Estimates, from a fitted model

For each compound: ML-estimated volume per atom [Å³]; ML-estimated heat of formation [eV/atom]; ML-estimated polycrystalline Young's modulus [GPa]
Ca4Sb2S (#139) = 29 -1.49 71
ZnEr2Te4 = 31 -1.25 51
In2SmCl8 = 28 -1.76 22.6
ErGeC = 16.4 -0.47 148
AlF2 = 13.5 -3.18 52
Be2BiCaO3F3 = 11.9 -2.96 107
SnCuAsO = 17.9 -0.64 63
Y2Pd2Pb0.9Al0.1 = 22 -0.86 81
CuN4Lu4I2 = 18.7 -1.60 104
Na2Ti3Bi2O10 = 12.4 -2.51 134
NbTe2Cl6 = 29 -0.98 20.7
Mo5K4H4S2O23 = 14.3 -1.82 35.5
Al2GaP3 = 20 -0.70 126
CuEuRbO3 = 15.7 -2.13 94
La2KF5 = 17.4 -3.71 63
CdCs2GeS4 = 31 -1.09 23.7
Rb3Sc2Sn3Sb5 = 34 -0.55 35.8
MgNi2P2O8 = 10.5 -2.33 166
Zn2SnSe4 = 25 -0.66 54
DyKSe2O6 (#62) = 16.3 -2.00 49.4
KSrB3S6 = 23 -1.07 27.8
Pr2ZrMnO6 = 13.4 -3.42 177
LiH3FeC3O6 = 11.6 -1.16 42.5
CdBa2S5 = 27 -1.47 47.2
Ni2LuGe = 14.7 -0.66 140
AuCsCl4O12 = 16.5 -0.29 19.7
AlNa2ScO4 = 11.3 -3.04 177
Au0.9Pd0.1 = 16.7 -0.04 89
MnTiGe = 14.7 -0.56 196
ErLiSe2 = 23 -1.91 69
Sn12YCeSe9S6 = 26 -0.74 49.7
TlYTe2 (R-3m) = 34 -1.18 49.9